# Approximate values from a learned model for real and hypothetical materials (not calculations)

[ML-HSE06 hybrid DFT] Tl2HfSe3 (P21/m, #11), Gd-on-Hf substitution (remark: further charges may be stable; 4f levels left out): ε(1-/0) − E_v = 0.00 eV
[ML-r2SCAN meta-GGA] CuIrO3 (Cmmm, #65): enthalpy of formation = -0.74 eV/atom